## Zr2Rh/AlGaAs2(001) interface
ML-r2SCAN results
interface energy per unit area: -0.17 J/m²

## Rh2O2(CN2) (P-3m1), 300 K
ML-r2SCAN results
isotope-pure lattice thermal conductivity (LTC): 24.2 W m⁻¹ K⁻¹

## a-Si28.7Na3.9B3.2O64.2
ML-r2SCAN+rVV10 results
remark: a learned potential made the glass
ΔE_form: -2.89 eV per atom

## PbHfO3/KTaO3 heterojunction, (001) orientation, at the in-plane lattice constant of La0.5Y0.5ScO3
an ML model of a dielectric-dependent hybrid+SOC results
remark: this method failed a lab check
valence band discontinuity ΔEv (positive if higher in PbHfO3): 0.89 eV

## Cs3K3Ca6MgAs8 (C2/c)
ML-r2SCAN+rVV10 results
CBM effective mass: 1.09 m_0

## In0.0625Ga0.9375Sb/AlP0.0625Sb0.9375 heterojunction, (001) orientation, at the in-plane lattice constant of InP
ML-HSE06+SOC results
remark: this method failed a lab check
conduction band discontinuity ΔEc (positive if higher in AlP0.0625Sb0.9375): 0.00 eV

## AlAs0.25Sb0.75/In0.5Al0.4375Ga0.0625As heterojunction, (110) orientation, at the in-plane lattice constant of InAs
ML-HSE06+SOC results
remark: this method failed a lab check
valence band discontinuity ΔEv (positive if higher in AlAs0.25Sb0.75): 0.22 eV

## KLaP2S6 (P21/c), magnesium replacing phosphorus, in the growth regime where the defect forms most readily
ML-r2SCAN+rVV10 with HSE06 band edges results
remark: further charges may be stable
energy of defect formation with the Fermi level at the gap centre: 1.35 eV